ML-DFT (r2SCAN) gives neutral $\mathrm{v_{I}}$ in monoclinic HfZr$_{3}$I$_{4}$F$_{12}$ [C2/m, no. 12] (μ_I at the I-rich limit) a ΔE$_{f}$ of 2.1 eV.

ML-r²SCAN+rVV10 gives a-Sn$_{50}$Ge$_{29}$Se$_{21}$ (remark: a learned potential made the glass) an E$_{form}$ of 0.0 eV atom⁻¹.

ML-DFT (r2SCAN) gives aluminum in ruthenium at 750 K a Gibbs free energy of grain boundary segregation of -0.4 eV.

ML-r²SCAN+rVV10 predicts that Mg4Te3Se [P-4m2] has a lattice contribution to the thermal conductivity at 300 K (directional average, single isotope per element, r2SCAN + BTE) of 11 W m-1 K-1.

ML-DFT (r2SCAN) gives Cs2AsPIrO8 [P212121] an effective hole mass of 17 m0.

ML-DD-RSH-CAM predicts that $\mathrm{N_{S}}$ in monoclinic Cu$_{2}$In$_{2}$SeS$_{3}$ [C2, no. 5] (remark: further charges may be stable) has an ε(0/-1) − E$_{v}$ of 1.0 eV.

ML-DFT (r2SCAN) predicts that rhombohedral Rb$_{3}$AgLi$_{2}$Fe$_{2}$F$_{12}$ [R3m, no. 160] has a ΔE$_{f}$ of -2.7 eV atom⁻¹.

an ML model of a learned potential gives amorphous 64.9MgO·29.1Al$_{2}$O$_{3}$·6.1Sc$_{2}$O$_{3}$ a ρ of 3.0 g/cc.

ML-DFT (r2SCAN) predicts that the (101) monoclinic MoFeAs$_{4}$ surface [P2/m, no. 10] has a *CO adsorption energy ΔE from r2SCAN of -1.5 eV.

ML-DFT (r2SCAN) predicts that the (01-12) surface of Y3AlO6 [R-3] has an E$_{surf}$ of 1.3 J m⁻².

ML-DFT (r2SCAN) predicts that a film of NiGa on Si(100), with Zn segregation has an interfacial energy σ of 0.7 J m⁻².

ML-r²SCAN+rVV10 predicts that orthorhombic In$_{4}$Te$_{3}$(010) grown on cubic perovskite SrMnO$_{3}$(110) (remark: this method failed a lab check) has an interface separation energy of 0.8 J m⁻².

ML-r²SCAN+rVV10 with HSE06 band edges predicts that $\mathrm{v_{Ni}}$ in monoclinic NiGeS$_{3}$ [C2/m, no. 12] (in the growth environment that most promotes this defect) (remark: further charges may be stable) has a midgap formation energy of 1.6 eV.

ML-DFT (r2SCAN) gives orthorhombic CdCr$_{2}$Se$_{3}$S [P2$_{1}$2$_{1}$2$_{1}$, no. 19] a bulk modulus of 74 GPa.

ML-DFT (r2SCAN) gives a dilute Ru impurity in cubic Sn [Fd$\bar{3}$m, no. 227] a solution energy referenced to the solute's elemental chemical potential of 2.1 eV.

ML-DFT (r2SCAN) predicts that cubic SrZrSe$_{3}$ [Pm$\bar{3}$m, no. 221] has an optical dielectric constant calculated with r2SCAN of 10.